Surrogate-model predictions

Task: estimate the estimated HSE06 hybrid DFT result for Ca on Hf's site next to interstitial vanadium (V, which isn't a vacancy) in monoclinic HfO2 (P21/c).
Answer: E_bind (energy released on pairing) for Ca(Hf)^2- + vanadium(i)^2+ ⇌ (Ca(Hf)-vanadium(i))^0 1.46 eV

Q: What does estimated r2SCAN meta-GGA give for P(i) diffusion in β-gallium oxide (q=+1)?
A: The migration barrier is 1.06 eV.